Pd(NO3)2 (palladous nitrate) (space group P2_1/c, no. 14), Cl substituting for O by ML-hybrid DFT (HSE06) (remark: further charges may be stable) → (1+/0) thermodynamic transition level above the valence band edge 0.80 eV
CdGeN2 (space group Pna21), interstitial H by ML-DD-RSH-CAM (remark: further charges may be stable) → (1+/0) thermodynamic transition level above the valence band edge 2.55 eV
AsMgPSi (space group Cc, no. 9), C substituting for As by ML-r2SCAN with HSE06 band edges (remark: further charges may be stable) → (1+/0) thermodynamic transition level above the valence band edge 0.01 eV
BN (space group F-43m), N vacancy by ML-DD-RSH-CAM (remark: further charges may be stable) → (1+/0) thermodynamic transition level above the valence band edge 4.57 eV